Properties predicted by machine learning for real and hypothetical materials.

Task: estimate the ML-r2SCAN+rVV10 result for monolayer ZrSe2/Fe(110).
Answer: energy per unit area to separate the interface into unrelaxed slabs 1.62 J m-2

Q: What does ML-r2SCAN+rVV10 give for monolayer ZrS2 on NiSi2(110)?
A: The energy per unit area to separate the interface into unrelaxed slabs is 0.39 J m-2.

Q: What does ML-r2SCAN give for the V3SiN4(11-20) surface [No. 187]?
A: The E_vac − EF is 4.32 eV.

Task: estimate the ML-r2SCAN result for Ga5TlO8F2 [No. 12].
Answer: electron effective mass 0.31 m0

Task: estimate the ML-r2SCAN+rVV10 with HSE06 band edges result for the Ta(110)/rock salt-type BaO(001) interface.
Answer: Ec − EF at the interface -0.15 eV

Task: estimate the ML-r2SCAN result for Sc5Rh2Ga5 [Immm].
Answer: shear modulus G 53 GPa

Task: estimate the ML-r2SCAN+rVV10 result for the Cu(111)/rutile-type MgF2(101) interface (remark: this method failed a lab check).
Answer: W_sep 0.49 J m-2

Q: What does ML-r2SCAN+rVV10 give for the Cu(001)/rutile-type MgF2(100) interface (remark: this method failed a lab check)?
A: The W_sep is 0.38 J m-2.

Q: What does ML-HSE06 give for a-GaO1.147N0.235 (remark: a learned potential made the glass)?
A: The estimated band gap Eg including band-tail states is 3.39 eV.

Q: What does ML-r2SCAN give for TaZnPt6Rh10Au2 [Fm-3m]?
A: The formation energy from the elements is -0.17 eV per atom.

Q: What does ML-r2SCAN give for GaCa3VO6 [R-3c] (remark: without LO-TO splitting)?
A: The highest optical phonon frequency at Γ is 669 1/cm.

Task: estimate the ML-r2SCAN and HSE06 result for SrGd2O4 [Fd-3m].
Answer: static relative permittivity 14.3

Q: What does ML-HSE06 give for sulfur-site fluorine (F_S) in Au31CuS16 [No. 166] (remark: further charges may be stable)?
A: The trap level Et − Ev (+/0) is 1.34 eV.

Task: estimate the ML-r2SCAN+rVV10 with HSE06 band edges result for FeP2(010) (Pnnm) covered by CdSe(10-10) (P63mc).
Answer: band offset VBM(film) − VBM(substrate) -0.17 eV

Task: estimate the ML-r2SCAN with hybrid band edges result for a film of Nb0.9Al0.1O2.4 on monolayer WSe2 (remark: a learned potential made the glass; this method failed a lab check).
Answer: band offset CBM(insulator) − CBM(semiconductor) -0.45 eV

Task: estimate the ML-r2SCAN result for PbBi2AgTlS5 [No. 160].
Answer: estimated energy gap 0.66 eV

Q: What does ML-r2SCAN+rVV10 give for Be4Mg3Ca2Sr3Te12 [No. 63]?
A: The electron effective mass is 0.50 m0.

Task: estimate the ML-r2SCAN+rVV10 result for a-(Al2O3)0.53(Ga2O3)0.47 (remark: a learned potential made the glass).
Answer: density 4.17 g/cm3

Task: estimate the ML-PBEsol result for Ga7Ir3Nb20 [No. 6].
Answer: bulk modulus B 195 GPa

Task: estimate the ML-HSE06 + spin-orbit coupling result for the Al0.1875Ga0.8125N/In0.25Ga0.75N heterojunction, strained to Al0.75Ga0.25N (0001) (remark: this method failed a lab check).
Answer: band offset VBM(first layer) − VBM(second layer) -0.49 eV

Task: estimate the ML-r2SCAN+rVV10 with HSE06 band edges result for P-4m2 AlInAs2(001) [zincblende (100)] on Pna21 ZnSiN2(010).
Answer: band offset VBM(film) − VBM(substrate) 1.53 eV

Q: What does ML-r2SCAN give for magnesium dissolved at low concentration in Sn [No. 141]?
A: The E_sol relative to the pure solute element is 0.01 eV.

Task: estimate the ML-r2SCAN result for the Ti4InN3(10-10) surface [No. 194].
Answer: r²SCAN adsorption energy of H2O -0.89 eV

Q: What does ML-r2SCAN give for the HfO2/CaSc interface (remark: a learned potential made the glass; this method failed a lab check)?
A: The gate electrode EWF is 3.24 eV.